Estimates, from a fitted model

# ML-estimated direct gap [eV]; ML-estimated highest phonon frequency [meV]; ML-estimated shear modulus [gigapascals]; ML-estimated compression modulus [GPa]
Sn2In12Sc2S23: 2.33, 44.7, 25, 63
BiPd2NaO6: 1.69, 79.1, 49, 118
Nd6H5YO8: 3.84, 139, 55, 105
ClO3SeV: 2.33, 106, 24, 32.0
Cr5P5Se8S12: 1.71, 73.6, 19, 29.0
Ta0.5Hf0.6N0.5O1.4 (P21/c): 2.30, 95.6, 120, 234
YKSe2: 3.81, 24.6, 25, 39.5
potassium metatitanate: 4.99, 98.0, 24, 53
Na0.4Li0.1NiO2: 1.11, 87.1, 38, 98
Sn0.2In0.8N: 1.41, 79.8, 61, 129
IrSm3O7: 0.98, 86.6, 67, 154
SnCuGaSe4: 1.35, 30.7, 22, 40.1
CdTiS3: 1.46, 48.0, 26, 71
As4H28PtC10Br4 (P-1): 3.43, 391, 5.9, 10.2
Cu2FeO6Ta: 1.82, 95.7, 64, 140
RbSb2Cu3Te5: 0.74, 24.2, 14, 26.6
ZnPr2NaAs3: 0.80, 29.3, 30, 51
CuVO2: 1.89, 89.5, 55, 154
CuYPbSe3: 1.66, 23.9, 24, 46.4
Cs2AgBiI3.6Br2.4: 2.20, 20.5, 8, 20.2
In6SbTe10As: 1.01, 24.8, 14, 27.5
Cs3MgBiH8: 2.87, 202, 9, 14.9
KSiS2Br: 4.29, 80.5, 7.1, 13.6
Nd1.52Bi0.48S3: 1.72, 39.0, 35, 69